Output of a DFT surrogate for materials that may not exist.

compound & symmetry & theory & estimated direct gap E_g^dir [eV] \\
\hline
Al2Ge2O7 & Fd-3m & ML-HSEsol & 5.23 \\
Cd2CeCs2S5 & P2/c & ML-r2SCAN+rVV10 & 1.13 \\
La3N2F3 & C2/m & ML-DFT-HSE06 & 2.85 \\
V2Sr2O7 & Fd-3m & ML-r2SCANh & 1.87 \\
Sb2AsS4 & P21/c & ML-r2SCAN+rVV10 & 1.70 \\
CsK2TlRe4S8Se2 & R3 & ML-r2SCAN+rVV10 & 1.91 \\
Sr2ICl3 & P-3m1 & ML-r2SCAN+rVV10 & 4.97 \\
GaH2P3O10 & P21 & ML-DFT-HSE06 & 7.41 \\
C26H31NTi3 & I-42m & ML-DFT-HSE06 & 3.36 \\
Gd2CaTe4 & P2/m & ML-r2SCAN+rVV10 & 0.85 \\
WNbZrN5 & P21 & ML-DFT-HSE06 & 2.20 \\
SnMg5Hf4C8N20 & P-3m1 & ML-DFT-r2SCAN & 2.24 \\
GaH5N2Cl2 & Pmn21 & ML-r2SCAN+rVV10 & 4.75 \\
Sc2Hg2S5 & C2/m & ML-DFT-HSE06 & 2.28 \\
SrBiOBr2F & P4/nmm & ML-DFT-HSE06 & 3.42 \\